CdAlPSe (R3m) was studied in ML-r2SCAN+rVV10 and r2SCAN, where its sum of IR intensities equals 1411 km/mol.

ordered Cd0.5Hg0.5SiAg2Te2Se2 (P1) (at T = 300 K) was studied in ML-r2SCAN+rVV10, where its 100 × τ_4ph⁻¹/τ_total⁻¹ for heat-carrying modes equals 33.7.

Within ML-r2SCAN meta-GGA, La3YNb8Ga8 (P-4) is found to have a ΔEf with SOC of -0.38 eV/atom.

the tetragonal Ni3P(110)/rhombohedral CaCO3(10-14) interface was studied in ML-r2SCAN+rVV10 with HSE06 band edges (remark: this method failed a lab check), where its barrier height ΦBp equals 3.59 eV.

tantalum nickel tin phosphide (Ta7Ni7SnP8) (Pnma) was studied in ML-r2SCAN meta-GGA, where its volume-normalised absorption cross-section of a small spherical particle in water over 700–1350 nm equals 4.81 μm²/μm³.

Within ML-r2SCAN meta-GGA, the Sc-Hf compound ScHf (Pmmn) is found to have a second-order elastic constant C13 of 48 GPa.

La7Sc3SbTeAs7 (P63/mmc) was studied in ML-r2SCAN meta-GGA, where its predicted band gap with SOC equals 0.00 eV.

Within ML-r2SCAN meta-GGA, ErBi2O4I (P4/mmm) is found to have a maximum phonon gap of 3 cm-1.

Within ML-r2SCAN meta-GGA, Tb10Zn2Fe4Ge6Ru3 (P31m) is found to have a Debye sound velocity vD of 2.56 km/s.

the Ca-Ni-Cu compound Ca2NiCu2 (C2/m) was studied in ML-r2SCAN meta-GGA, where its product of bulk resistivity and mean free path (ρ0λ) along the optimal axis equals 14.6 ×10⁻¹⁶ Ω m².

Within ML-r2SCAN+rVV10, silver palladium iodide (AgPdI3) (Ibam) is found to have a second-order elastic constant C11 of 25 GPa.

cadmium platinum antimonide (CdPtSb) (Pnma) was studied in ML-r2SCAN meta-GGA, where its spectral reflectance R(λ) at 550 nm equals 49.3 %.